{"compound": "a-B2O3-GeO2 (43.9 mol% B2O3, balance GeO2)", "method": "ML-r2SCAN+rVV10", "remark": "a learned potential made the glass", "energy of formation [eV atom⁻¹]": -2.18}
{"compound": "Cs3NaCo6(CN)6S8", "space_group": "Pmna", "method": "ML-r²SCAN", "effective hole mass [mₑ]": 9.5}
{"compound": "In5Sn5Te7S7", "space_group": "R-3", "system": "neutral vacancy on the Sn sublattice (V_{Sn}), Sn-rich chemical potentials", "method": "ML-r2SCAN+rVV10", "formation energy E_f [eV]": 1.29}
{"compound": "La3Zr3Ag3S13", "space_group": "P-3m1", "method": "ML-r2SCAN+D4", "incompressibility [GPa]": 63}
{"compound": "film of α-AlAsO4(0001) on cubic CdTe(111)B", "method": "ML-r2SCAN+rVV10", "remark": "this method failed a lab check", "work of interfacial separation [J m⁻²]": 0.91}
{"compound": "BaDyFe4O7", "space_group": "P21", "method": "ML-r2SCAN+U, with HSE06's ε∞", "static relative permittivity": 17.7}
{"compound": "fcc Pt(110)/thortveitite-type In2Si2O7(110) interface", "method": "ML-r2SCAN+rVV10 with HSE06 band edges", "remark": "this method failed a lab check", "Schottky barrier Φ_n [eV]": 1.43}
{"compound": "Ti3Cu4 contact to ZnSe(110)", "method": "ML-r2SCAN with HSE06 band edges", "remark": "this method failed a lab check", "Schottky barrier Φ_n [eV]": 0.56}
{"compound": "Se in the Mo matrix (T = 550 K)", "method": "ML-r²SCAN", "grain boundary segregation free energy [eV]": -1.49}
{"compound": "AgCuZrS3", "space_group": "Pnma", "method": "ML-r²SCAN", "average electron effective mass [mₑ]": 1.11}
{"compound": "a-Ga2O3-SiO2-GeO2 (26.7 mol% SiO2 and 25.2 mol% GeO2, balance Ga2O3)", "method": "ML-r2SCAN+rVV10", "remark": "a learned potential made the glass", "energy of formation [eV atom⁻¹]": -2.12}
{"compound": "Fr2CuF5", "space_group": "I4mm", "method": "ML-HSE", "predicted bandgap energy [eV]": 3.08}
{"compound": "CaAl2 contact to H-terminated diamond(111)", "method": "ML-r2SCAN with HSE06 band edges", "remark": "this method failed a lab check", "Schottky barrier Φ_n [eV]": 3.84}
{"compound": "Sc4TiN5 (001) surface", "space_group": "I4/m", "method": "ML-r²SCAN", "work function [eV]": 2.51}
{"compound": "FeLiSi2", "space_group": "P21/m", "system": "(001) surface", "method": "ML-r²SCAN", "work function [eV]": 3.71}
{"compound": "BaSm2O4", "space_group": "Fd-3m", "method": "ML-HSE", "electronic dielectric constant": 3.52}
{"compound": "Cd3ZnSe4 (001) surface", "space_group": "I-42m", "system": "from the bulk band edges", "method": "ML-HSE", "valence band maximum below the vacuum level [eV]": 5.93}
{"compound": "Ba9Al6O19", "space_group": "Pbca", "system": "vacancy on the Ba sublattice (V_{Ba})", "method": "ML-r2SCAN with HSE06 band edges", "remark": "further charges may be stable", "(0/+) charge transition level above the VBM [eV]": 0.50}
{"compound": "Y4Mg3In", "space_group": "Im-3m", "method": "ML-r²SCAN", "plasma frequency ω_p [eV]": 2.76}
{"compound": "BaHf3Ga3Ag5Sn6", "space_group": "I4/mmm", "method": "ML-r2SCAN, quasi-harmonic to first order", "mean linear thermal expansion coefficient at room temperature from r2SCAN [10⁻⁶/K]": 15.3}
{"compound": "Ba2V8Sb7O39", "space_group": "P-1", "method": "ML-r2SCAN+U+rVV10 and HSE06", "static relative permittivity": 11.3}
{"compound": "K2Yb2Y2NbSbO12", "space_group": "P1", "system": "at 300 kelvin", "method": "ML-r²SCAN", "isotope-pure lattice thermal conductivity (LTC) [W/mK]": 2.84}
{"compound": "ScGa2 contact to Si(001), with Bi segregation", "method": "ML-r²SCAN", "interface energy per unit area [J m⁻²]": 0.96}
{"compound": "MnV2Se4", "space_group": "C2/m", "method": "ML-r²SCAN", "incompressibility [GPa]": 64}
{"compound": "Si0.25Ge0.6875Sn0.0625/Al0.6875Ga0.3125As0.1875P0.8125 grown on Ge(110)", "method": "ML-HSE06+SOC", "remark": "this method failed a lab check", "conduction band offset (second layer relative to the first layer) [eV]": 0.00}
{"compound": "Zn2Ga4Se5S3", "space_group": "Cm", "method": "ML-r²SCAN", "effective hole mass [mₑ]": 0.84}
{"compound": "NdNb3AlSbO13", "space_group": "C2", "method": "ML-r2SCAN+rVV10", "ΔH_f [eV atom⁻¹]": -2.91}
{"compound": "Ga0.4375Al0.5625As/Ge0.03125Si0.96875 grown on Si0.75Ge0.25(001)", "method": "ML-HSE06+SOC", "remark": "this method failed a lab check", "conduction band offset (second layer relative to the first layer) [eV]": -0.50}
{"compound": "YBiO3", "space_group": "Pnma", "system": "substitutional Zr on the Y site (Zr_{Y}), in the growth environment that most promotes this defect", "method": "ML-r2SCAN with HSE06 band edges", "remark": "further charges may be stable", "ΔH_f (E_F = E_VBM + E_g/2) [eV]": 0.82}
{"compound": "Ba3Sr3AgZn2", "space_group": "P-62m", "method": "ML-r²SCAN", "predicted bandgap energy [eV]": 0.00}
{"compound": "PtSi3As2", "space_group": "P1", "system": "interstitial H", "method": "ML-HSE", "remark": "further charges may be stable", "(0/+) charge transition level above the VBM [eV]": 0.69}
{"compound": "Cs4MnAs2Cl12", "space_group": "R-3m", "method": "ML-r2SCAN+U", "average electron effective mass [mₑ]": 0.81}